A fitted model's guesses for materials that may not exist (not simulated directly).

ML-r2SCAN+U predicts that Cr3Nb7O24W [P-1] has a total magnetic moment per atom of 0.039 μB/atom.
ML-r2SCAN gives GaGeTa6 [Pm-3] a cohesive energy per atom of 6.97 eV per atom.
ML-r2SCAN predicts that PdPtV4 [Cmc2_1] has a total DOS at the Fermi energy calculated with SOC of 0.86 per eV per atom.
ML-r2SCAN with independent particles and HSE06's gap gives B2LaO6Sc [R-3] an Abbe number Vd of 54.6.
ML-r2SCAN predicts that Al2K2Te7 [C2/c] has a hole–LO-phonon Fröhlich coupling αh of 1.80.
ML-r2SCAN gives La6In5Ga [P-6] a localized surface plasmon resonance quality factor −ε1/ε2 at 633 nm of 0.20.
ML-r2SCAN+U shifted to the HSE06 gap predicts that HfMnO6Y2 [P2_1/c] has an absorption threshold for vertical transitions at α = 1 μm⁻¹ of 4.72 eV.
ML-r2SCAN+U+rVV10 gives Cl6CrNiRb [P312] an energy offset ΔE to the next same-spin valence band of 0.004 eV.
ML-r2SCAN predicts that Pd7Y [Fm-3m] has a localized surface plasmon resonance quality factor −ε1/ε2 at 633 nm of 0.45.
ML-r2SCAN with HSE06's shift predicts that amorphous Zr76Sr18Sc6 oxynitride with 85% N (remark: a learned potential made the glass; this method failed a lab check) has an index of refraction at 633 nm of 2.639.
ML-r2SCAN predicts that Ga3H3O8Sr2 [P6_3cm] has a cohesive energy per atom of 4.70 eV per atom.
ML-r2SCAN+rVV10 predicts that SSe2Zn3 [P-1] has a vib. free energy (200 K) of 7.3 meV atom⁻¹.
ML-r2SCAN with HSE06 band edges predicts that substitutional tin on the arsenic site in As4BaMg5 [P-3m1] (at the defect's most favorable μ limit) (remark: further charges may be stable) has a formation energy (charge +1, Fermi level at VBM) of 1.08 eV.
ML-r2SCAN shifted to the HSE06 gap predicts that CdF4RbTl [I4mm] has an optical absorption coefficient for vertical transitions at a wavelength of 589 nm of 0.0 per μm.
ML-r2SCAN+rVV10 with HSE06 band edges gives InGa3N4(010) [wurtzite (11-20)] with a Mo(111) overlayer (remark: this method failed a lab check) a φBp of 2.00 eV.
ML-r2SCAN predicts that Ga2Rh4InGe [Cmmm] has a Young's modulus (Y) of 155 GPa.
ML-r2SCAN gives Zn2Ga3Si2Ag3Mo [Cm] a localized surface plasmon resonance quality factor −ε1/ε2 at 633 nm of 0.04.
ML-r2SCAN predicts that SH2 [Pmmn] has a bulk modulus under hydrostatic loading of 9 GPa.
ML-r2SCAN+rVV10 predicts that Ba2IrMnSi2 [P-4m2] has a hyperbolic bandwidth of 0.000 eV.
ML-r2SCAN+U shifted to the HSE06 gap gives ScMo2F10 [Cmce] a birefringence at 589 nm of 0.126.
ML-r2SCAN predicts that C3Mn6MoNi6 [Fmm2] has a vib. free energy (298 K) of 13 meV atom⁻¹.
ML-r2SCAN+rVV10 and r2SCAN gives AlNa2ScSe4 [I-4] a mean polar LO phonon energy of 28.5 meV.
ML-r2SCAN shifted to the HSE06 gap predicts that CN4Th2 [I4/mmm] has a RI at 589 nm (along c) of 2.64.
ML-r2SCAN + SOC gives C16H12O2Se2 [P2_1/c] a conduction-electron spin splitting of 0.0 meV.